formula  symmetry  system  functional  energy cost of swapping two nearby atoms [eV]
NaSrZn  P6<sub>3</sub>mc  one zinc and one sodium atom with their lattice sites swapped, charge: 0  ML-r²SCAN  0.48
BiI<sub>3</sub>Ra<sub>3</sub>  Pm-3m  one iodine and one radium atom with their lattice sites swapped, charge: 0  ML-r²SCAN+rVV10  4.09
Co<sub>28</sub>Ga<sub>3</sub>Ir<sub>6</sub>  P4/mmm  one cobalt and one gallium atom with their lattice sites swapped, charge: 0  ML-r²SCAN  -0.18
Ag<sub>2</sub>O<sub>6</sub>SbV  P-1  one antimony and one vanadium atom with their lattice sites swapped, charge: 0  ML-r²SCAN  1.41
Hf<sub>2</sub>LaN<sub>3</sub>  Immm  one hafnium and one lanthanum atom with their lattice sites swapped, charge: 0  ML-r²SCAN  3.26
MoO<sub>6</sub>Sr<sub>2</sub>V  Cmme  one strontium and one molybdenum atom with their lattice sites swapped, charge: 0  ML-r²SCAN  4.51
MnTe<sub>4</sub>Ti<sub>2</sub>  C2/m  one manganese and one titanium atom with their lattice sites swapped, charge: 0  ML-r²SCAN  0.56
Au<sub>48</sub>BaSn<sub>16</sub>Sr<sub>7</sub>  P4/mmm  one strontium and one gold atom with their lattice sites swapped, charge: 0  ML-r²SCAN  1.42
Nb3I  I-4  I and Nb on each other's sites, charge: 0  ML-r²SCAN  2.41
Ti5PdZn6  Immm  Ti and Pd on each other's sites, charge: 0  ML-r²SCAN  0.35
Sr3P2S8  P-3m1  P and S on each other's sites, charge: 0  ML-r²SCAN  4.46
Ti2AlC  P63/mmc  Al and Ti on each other's sites, charge: 0  ML-r²SCAN  3.13
C<sub>2</sub>Ge<sub>13</sub>  R-3m  one germanium and one carbon atom with their lattice sites swapped, charge: 0  ML-r²SCAN  1.41
CrS<sub>6</sub>V<sub>3</sub>  P1  one chromium and one vanadium atom with their lattice sites swapped, charge: 0  ML-r²SCAN+rVV10  0.11
MoSi<sub>2</sub>  P6<sub>2</sub>22  one silicon and one molybdenum atom with their lattice sites swapped, charge: 0  ML-r²SCAN  5.10
HfMgPtRu  F-43m  one hafnium and one magnesium atom with their lattice sites swapped, charge: 0  ML-r²SCAN  0.31
OSrTeZn  Cmcm  one zinc and one tellurium atom with their lattice sites swapped, charge: 0  ML-r²SCAN  4.58
HfSc<sub>5</sub>Sn<sub>3</sub>  P6<sub>3</sub>/mcm  one hafnium and one tin atom with their lattice sites swapped, charge: 0  ML-r²SCAN  1.91
B<sub>4</sub>Co<sub>4</sub>NbY  P4/mmm  one yttrium and one boron atom with their lattice sites swapped, charge: 0  ML-r²SCAN  6.62
InO<sub>3</sub>Sb  P2<sub>1</sub>/c  one indium and one antimony atom with their lattice sites swapped, charge: 0  ML-r²SCAN  1.86
C<sub>2</sub>H<sub>5</sub>KN<sub>3</sub>O<sub>4</sub>PS  P-1  one nitrogen and one oxygen atom with their lattice sites swapped, charge: 0  ML-r²SCAN+rVV10  0.66
La12Ga4Co2NiSn  P3  Co and Ga on each other's sites, charge: 0  ML-r²SCAN  0.40
Rb2LiVTe4  Fddd  single V ↔ Li site swap, charge: 0  ML-r²SCAN+rVV10  1.52
La<sub>4</sub>Pd<sub>3</sub>Sn  R-3m  one tin and one palladium atom with their lattice sites swapped, charge: 0  ML-r²SCAN  0.30
Ge<sub>2</sub>W  Pnma  one germanium and one tungsten atom with their lattice sites swapped, charge: 0  ML-r²SCAN  3.89
Rh<sub>2</sub>S<sub>3</sub>  Pbcn  one rhodium and one sulfur atom with their lattice sites swapped, charge: 0  ML-r²SCAN  4.73
Ba16Si7Ge24Au  I4mm  Si and Ge on each other's sites, charge: 0  ML-r²SCAN  -0.11
CrPdRh6  P4/mmm  single Pd ↔ Cr site swap, charge: 0  ML-r²SCAN  -0.01
Bi<sub>2</sub>W  P6<sub>3</sub>/mmc  one bismuth and one tungsten atom with their lattice sites swapped, charge: 0  ML-r²SCAN+rVV10  3.10
BaBi<sub>6</sub>La<sub>14</sub>TeTh<sub>14</sub>  P4/mmm  one thorium and one tellurium atom with their lattice sites swapped, charge: 0  ML-r²SCAN  0.65
IrRh<sub>3</sub>  P6<sub>3</sub>/mmc  one rhodium and one iridium atom with their lattice sites swapped, charge: 0  ML-r²SCAN  0.00
CuO<sub>12</sub>Pt<sub>2</sub>Sr<sub>7</sub>  C2  one strontium and one copper atom with their lattice sites swapped, charge: 0  ML-r²SCAN  1.41